Sr5Si3 on c-BN(001) by ML-r2SCAN with HSE06 band edges (remark: this method failed a lab check) => n-type Schottky barrier 3.16 eV
film of Ta3Au on α-Ga2O3 (0001) by ML-r2SCAN with HSE06 band edges (remark: this method failed a lab check) => n-type Schottky barrier 0.19 eV
film of ScIn3 on α-Ga2O3 (0001) by ML-r2SCAN with HSE06 band edges (remark: this method failed a lab check) => n-type Schottky barrier 0.21 eV
film of Ni2In3 on CdS (0001) by ML-r2SCAN with HSE06 band edges (remark: this method failed a lab check) => n-type Schottky barrier 0.23 eV
film of PtCoO2 on 3C-SiC (001) by ML-r2SCAN with HSE06 band edges (remark: this method failed a lab check) => n-type Schottky barrier 0.35 eV
film of PdCu on SiGe (110) by ML-r2SCAN with HSE06 band edges (remark: this method failed a lab check) => n-type Schottky barrier 0.72 eV
film of ZrPd3 on GaN (10-10) by ML-r2SCAN with HSE06 band edges (remark: this method failed a lab check) => n-type Schottky barrier 0.93 eV
MoN on 6H-SiC(0001) by ML-r2SCAN with HSE06 band edges (remark: this method failed a lab check) => n-type Schottky barrier 1.12 eV
TaPt3 on BAs(001) by ML-r2SCAN with HSE06 band edges (remark: this method failed a lab check) => n-type Schottky barrier 1.35 eV
film of NiSb2 on AlGaN2 (000-1) by ML-r2SCAN with HSE06 band edges (remark: this method failed a lab check) => n-type Schottky barrier 2.21 eV
film of W5Si3 on 6H-SiC (0001) by ML-r2SCAN with HSE06 band edges (remark: this method failed a lab check) => n-type Schottky barrier 1.14 eV
film of Hf5Si3 on Si (001), with interfacial Se by ML-r2SCAN with HSE06 band edges (remark: this method failed a lab check) => n-type Schottky barrier 0.27 eV
LaGa2 on GaN(10-10) by ML-r2SCAN with HSE06 band edges (remark: this method failed a lab check) => n-type Schottky barrier 0.95 eV
film of Nb3Ga on GaN (10-10) by ML-r2SCAN with HSE06 band edges (remark: this method failed a lab check) => n-type Schottky barrier 0.88 eV
film of Zr2Pd on β-Ga2O3 (001) by ML-r2SCAN with HSE06 band edges (remark: this method failed a lab check) => n-type Schottky barrier -0.06 eV
film of Pd on diamond (001) by ML-r2SCAN with HSE06 band edges (remark: this method failed a lab check) => n-type Schottky barrier 4.22 eV
film of Ca2In on AlGaN2 (0001) by ML-r2SCAN with HSE06 band edges (remark: this method failed a lab check) => n-type Schottky barrier 1.46 eV
film of ScIr2 on SiGe (001) by ML-r2SCAN with HSE06 band edges (remark: this method failed a lab check) => n-type Schottky barrier 0.56 eV
Ru2P on InAlAs2(110) by ML-r2SCAN with HSE06 band edges (remark: this method failed a lab check) => n-type Schottky barrier 0.44 eV
film of Eu on 3C-SiC (001) by ML-r2SCAN with HSE06 band edges (remark: this method failed a lab check) => n-type Schottky barrier 0.48 eV
CuAl on diamond(001) by ML-r2SCAN with HSE06 band edges (remark: this method failed a lab check) => n-type Schottky barrier 4.65 eV
film of HfOs on α-Ga2O3 (0001) by ML-r2SCAN with HSE06 band edges (remark: this method failed a lab check) => n-type Schottky barrier 0.15 eV
film of Ni4B3 on 4H-SiC (0001) by ML-r2SCAN with HSE06 band edges (remark: this method failed a lab check) => n-type Schottky barrier 1.58 eV
film of PtSb on AlGaAs2 (001) by ML-r2SCAN with HSE06 band edges (remark: this method failed a lab check) => n-type Schottky barrier 1.02 eV